Crystal & Space group & Method & Remark & Highest zone-center phonon frequency [cm⁻¹] \\
\hline
DyNb3O9 & P-3m1 & ML-r²SCAN & without LO-TO splitting & 952 \\
La4Y2Re9Ir3 & R-3m & ML-r²SCAN & without LO-TO splitting & 255 \\
magnesium tetrafluoroborate & C2/m & ML-r2SCAN+rVV10 & without LO-TO splitting & 1206 \\
SnZnCa₂O₅ & Cmc2₁ & ML-r²SCAN & without LO-TO splitting & 657 \\
Ba₈As₅At & I-4 & ML-r2SCAN+rVV10 & without LO-TO splitting & 148 \\
Am₂Se₃ & C2/c & ML-r²SCAN & without LO-TO splitting & 177 \\
Li4ZrMo2O10 & C2/m & ML-PBE0 & without LO-TO splitting & 961 \\
Sc3AlTe6 & C2 & ML-r2SCAN+rVV10 & without LO-TO splitting & 305 \\
PuNa₅O₆ & C2/m & ML-r²SCAN & without LO-TO splitting & 666 \\
potassium yttrium pyrophosphate & P2₁/c & ML-r²SCAN & without LO-TO splitting & 1237 \\
Pd₃Ru₂Sb₅ & Pnma & ML-r²SCAN & without LO-TO splitting & 229 \\
EuCu2P2 & I4/mmm & ML-r²SCAN & without LO-TO splitting & 346 \\
CuRb₂AsO₄ & P2₁/m & ML-r2SCAN+U & without LO-TO splitting & 873 \\
GaZn₂CuSe₄ & P1 & ML-r2SCANh & without LO-TO splitting & 249 \\
niobia & I-4 & ML-r²SCAN & without LO-TO splitting & 918 \\
Sn₂Ba₃O₇ & Cmc2₁ & ML-r2SCANh & without LO-TO splitting & 701 \\